Predictions of a model fitted to DFT for known or invented materials (not first-principles results)

1. interface of HgMgSe (Hg fraction 0.1875) with InAlP (In fraction 0.5625), (001) orientation, at the in-plane lattice constant of GaAs: ML-HSE06+SOC (remark: this method failed a lab check) valence band offset (first layer relative to the second layer) -0.51 eV
2. ordered Al2ZnTe0.5Se1.5S2 in C2/m: ML-r2SCAN+rVV10 (remark: without LO-TO splitting) maximum zone-center phonon frequency (no LO-TO splitting) 495 1/cm
3. interface between TiN (001) and litharge-type PbO (001): ML-r2SCAN+rVV10 with HSE06 band edges electron injection barrier 0.05 eV
4. Ba3GePd2Rh3(0001) surface in P-31m: ML-r²SCAN work function φ 1.88 eV
5. KFeMoO5 in Pnna, (010) surface: ML-r²SCAN surface energy 0.32 J/m²
6. P63/mmc Zr2InN(0001) on Pnma ScAlO3(110): ML-r2SCAN+rVV10 with HSE06 band edges (remark: this method failed a lab check) electron injection barrier 2.06 eV
7. Ge3TeS2 in P3m1, Ti_Te defect: ML-r2SCAN+rVV10 with HSE06 band edges (remark: further charges may be stable) acceptor ionization energy (1-/0) 0.20 eV
8. Fe5Mo2SeO15(001) surface in P2, from the bulk band edges: ML-r2SCAN+U valence band maximum below the vacuum level 6.70 eV
9. Ga (gallium) in Fm-3m, dilute solid solution of niobium: ML-r²SCAN solution enthalpy referenced to the pure solute element -0.50 eV
10. BiAlO3 in R3c, interstitial H, in the growth that favours it most: ML-r2SCAN with HSE06 band edges (remark: further charges may be stable) formation energy ΔEf with the Fermi level at the center of the bandgap 0.98 eV
11. amorphous Hf79Sn11Zn6Ga4 oxide: ML-r2SCAN+rVV10 (remark: a learned potential made the glass) Young's modulus (Y) 144 GPa
12. SrCuSn in Imm2: ML-r²SCAN compression modulus 50.1 GPa
13. Na0.5Ag0.5Ta0.5Nb0.5O3/BiGa0.5Y0.5O3 on BaTi0.5Ge0.5O3(001): an ML model of a dielectric-dependent hybrid+SOC (remark: this method failed a lab check) valence band offset (first layer relative to the second layer) -0.41 eV
14. a-In–As–Sb (6 at.% In, 50 at.% As and 44 at.% Sb): ML-r2SCAN+rVV10 (remark: a learned potential made the glass) formation energy 0.06 eV per atom
15. PbMgNpO6 in P-31c, O_i defect: an ML model of the study of a defect (r2SCAN, against HSE06's band edges) (remark: further charges may be stable) ΔHf of the defect at EF = E_VBM + Eg/2 in its most favorable growth limit 2.32 eV
16. SrSn2As2 (0001) (R-3m) contact on Xe (111) (Fm-3m): ML-r2SCAN+rVV10 with HSE06 band edges (remark: this method failed a lab check) electron injection barrier 2.68 eV
17. Hf3Pd in contact with a-HfO2, with 7 O/nm² at the interface: ML-r²SCAN (remark: a learned potential made the glass) unrelaxed W_sep 3.71 J/m²
18. a-In–Ag–As–Te (10 at.% In, 5 at.% Ag, 46 at.% As and 39 at.% Te): ML-r2SCAN with HSE06's shift (remark: a learned potential made the glass; this method failed a lab check) estimated E_Tauc 0.54 eV
19. Zn in P63/mmc, dilute Te solute: ML-r²SCAN solution enthalpy referenced to the pure solute element 1.19 eV
20. BaSrZr2O6 in I4mm, (001) surface, from the bulk band edges: ML-HSE06 valence band maximum below the vacuum level 5.55 eV
21. Y2VSbAt3Os(100) surface in C2/c, from the bulk band edges: ML-r²SCAN valence band maximum below the vacuum level 4.25 eV
22. SrMg2Bi2 (0001) (P-3m1)/InSb (110) (F-43m) interface: ML-r2SCAN+rVV10 with HSE06 band edges valence band offset (film relative to the substrate) 0.31 eV
23. Ba2TlH2I2 in P-3m1: ML-r2SCAN+rVV10 shear elastic modulus 9.8 GPa
24. Rb2CuP in Pnma, temperature: 300: ML-r²SCAN average LTC at room temperature excluding isotope scattering, from r2SCAN Boltzmann transport calculations 0.81 W/(m K)
25. ordered Sr0.5Ba0.5P2O6 in C2/c: ML-r²SCAN effective mass of electrons 0.52 m_0
26. Ta5As4/Si (100) Schottky contact: ML-r2SCAN with HSE06 band edges (remark: this method failed a lab check) electron injection barrier 0.51 eV
27. NbIr3/4H-SiC (0001) Schottky contact: ML-r2SCAN with HSE06 band edges (remark: this method failed a lab check) electron injection barrier 1.89 eV
28. BaCa2Sn2O7 in P-4: ML-r²SCAN effective mass of holes 3.6 m_0
29. YbIrSi in Pnma: ML-HSE06 estimated band gap 0.00 eV
30. Zr2TiP6Se18 in P2/m: ML-HSE06 estimated band gap 1.62 eV
31. Ca6O5Sn in Immm: ML-r²SCAN estimated band gap 0.00 eV
32. Sr2SbSi(100) surface in P2_1/c: ML-r2SCAN+rVV10 valence band maximum below the vacuum level 3.12 eV